Surrogate-model predictions

rhombohedral TeO3(10-11)/cubic SiC2N4(100) junction | ML-r²SCAN+rVV10 | work of separation W_sep 1.25 J m⁻²
orthorhombic Ru2Si(001)/orthorhombic ZrSi(010) junction | ML-r²SCAN+rVV10 | work of separation W_sep 3.71 J m⁻²
tetragonal Cs2HgO2(101)/cubic KZnF3(100) junction | ML-r²SCAN+rVV10 | work of separation W_sep 0.66 J m⁻²
trigonal SrZn2As2(10-11)/cubic PbS(100) junction | ML-r²SCAN+rVV10 | work of separation W_sep 0.8 J m⁻²
I41md TaAs(101) on P4/mmm CoPt(101) | ML-r²SCAN+rVV10 | work of separation W_sep 3.21 J m⁻²
orthorhombic BaPd(111)/hexagonal Co(0001) junction | ML-r²SCAN+rVV10 | work of separation W_sep 2.06 J m⁻²
P213 PdGa(110) on P42/mnm Bi2MgO6(110) | ML-r²SCAN+rVV10 (remark: this method failed a lab check: work of separation) | work of separation W_sep 4.28 J m⁻²
cubic PrMg(100)/cubic TiW(111) [bcc (111)] junction | ML-r²SCAN+rVV10 | work of separation W_sep 3.19 J m⁻²
tetragonal TiAl(101)/cubic Ag(100) junction | ML-r²SCAN+rVV10 | work of separation W_sep 2.63 J m⁻²
Pm-3m TmAu(110) on I-42m Zr3GeO8(001) | ML-r²SCAN+rVV10 (remark: this method failed a lab check: work of separation) | work of separation W_sep 2.41 J m⁻²
P-3m1 Sb2Te(0001) on P42/mnm MoO2(100) | ML-r²SCAN+rVV10 | work of separation W_sep 0.31 J m⁻²
tetragonal Ta2B(001)/orthorhombic SrNbO3(010) junction | ML-r²SCAN+rVV10 | work of separation W_sep 4.01 J m⁻²
orthorhombic VB(010)/cubic SrMg(110) junction | ML-r²SCAN+rVV10 | work of separation W_sep 2.09 J m⁻²
cubic NdCd(110)/trigonal SnSe2(0001) junction | ML-r²SCAN+rVV10 (remark: this method failed a lab check: work of separation) | work of separation W_sep 2 J m⁻²
Ir(001) on Ni2B(112) (CuAl2 structure) | ML-r²SCAN+rVV10 (remark: this method has passed no lab check, and failed one on pairs that react) | work of separation W_sep 4.91 J m⁻²
cubic YZn(100)/orthorhombic Ru2Si(001) junction | ML-r²SCAN+rVV10 | work of separation W_sep 3.79 J m⁻²